ZrTaSr2 (space group R-3m) was studied in ML-PBEsol + SOC, where its resistivity ρ at 300 K equals 59 micro-ohm cm.
Within ML-r2SCAN, Sr4Sb3 (space group I-43d, no. 220) is found to have a resistivity ρ at 300 K of 144 micro-ohm cm.
Within ML-r2SCAN, DyCoN2 (space group Amm2) is found to have a resistivity ρ at 300 K of 58 micro-ohm cm.
Within ML-PBEsol + SOC, LaIr3Zr2 (space group P6/mmm, no. 191) is found to have a resistivity ρ at 300 K of 37 micro-ohm cm.
TaTi9As2Ir3S26 (space group R-3m, no. 166) was studied in ML-r2SCAN, where its resistivity ρ at 300 K equals 145 micro-ohm cm.
Cu5Au (space group Cmmm, no. 65) was studied in ML-PBEsol + SOC, where its resistivity ρ at 300 K equals 2.7 micro-ohm cm.
Within ML-r2SCAN, Ca3Y10Si17Ge3Mo3 (space group Pmmm, no. 47) is found to have a resistivity ρ at 300 K of 75 micro-ohm cm.
ScTiGe (space group P-62m, no. 189) was studied in ML-r2SCAN, where its resistivity ρ at 300 K equals 100 micro-ohm cm.
La12Ge2P4Pt3 (space group P-6, no. 174) was studied in ML-r2SCAN, where its resistivity ρ at 300 K equals 222 micro-ohm cm.
SmW2Te2 (space group I4/mmm, no. 139) was studied in ML-PBEsol, where its resistivity ρ at 300 K equals 47 micro-ohm cm.
YFe2 (space group Fd-3m, no. 227) was studied in ML-r2SCAN, where its resistivity ρ at 300 K equals 32 micro-ohm cm.
Within ML-r2SCAN, SrPd7Bi2P2 (space group Pmn21) is found to have a resistivity ρ at 300 K of 52 micro-ohm cm.
Ca2Cu2Al (space group Immm, no. 71) was studied in ML-r2SCAN, where its resistivity ρ at 300 K equals 16 micro-ohm cm.
Within ML-PBEsol + SOC, Si2Se (space group Pmmn, no. 59) is found to have a resistivity ρ at 300 K of 41 micro-ohm cm.
Hf2CoIn (space group C2/m, no. 12) was studied in ML-r2SCAN, where its resistivity ρ at 300 K equals 68 micro-ohm cm.
CaCuBe2 (space group Cmcm, no. 63) was studied in ML-r2SCAN, where its resistivity ρ at 300 K equals 15 micro-ohm cm.
Within ML-PBEsol + SOC, BaPdSb2 (space group Cmcm, no. 63) is found to have a resistivity ρ at 300 K of 35 micro-ohm cm.
Within ML-r2SCAN, Dy4MgCu2Pd4 (space group P4/mmm) is found to have a resistivity ρ at 300 K of 22 micro-ohm cm.
Y2AgIn3 (space group P3m1, no. 156) was studied in ML-r2SCAN, where its resistivity ρ at 300 K equals 35 micro-ohm cm.
Mg3Nb10Mo18W5 (space group P4/mmm, no. 123) was studied in ML-r2SCAN, where its resistivity ρ at 300 K equals 22 micro-ohm cm.
TaPt2P2 (space group P-3m1, no. 164) was studied in ML-PBEsol + SOC, where its resistivity ρ at 300 K equals 34 micro-ohm cm.
Within ML-r2SCAN, Mn5Cd2Te8Ir5 (space group Pmn21, no. 31) is found to have a resistivity ρ at 300 K of 103 micro-ohm cm.
Within ML-r2SCAN, Er2Hg3Al (space group P3m1, no. 156) is found to have a resistivity ρ at 300 K of 61 micro-ohm cm.
Within ML-r2SCAN, V3C2N (space group Immm) is found to have a resistivity ρ at 300 K of 33 micro-ohm cm.